Values estimated by a neural network for known or invented materials

Within ML-r2SCAN with hybrid band edges, the HfO₁.₇₁N₀.₁₉/InGaP₂ heterojunction (remark: a learned potential made the glass; this method failed a lab check) is found to have a CBM of the insulator relative to the semiconductor of 1.80 eV.